Surrogate-model predictions

crystal, functional, remark, work of separation (WoS) [J/m²]
LaNi2(100)/hexagonal CdSe(11-20) junction, estimated r²SCAN+rVV10, this method failed a lab check: work of separation, 2.11